# Predictions of a model fitted to DFT (not simulated directly)

| Formula | Space group | Theory | (e_31,f²/ε)_max [GPa] |
|---|---|---|---|
| CaZnSeS | P3m1 | ML-r²SCAN | 7.92 |
| BaSnGe3S9 | P-6c2 | ML-r²SCAN | 0.17 |
| LiTaSO6 | P-421m | ML-r²SCAN | 2.48 |
| Pr8Se6Br3N2Cl3 | P63mc | ML-r²SCAN | 0.08 |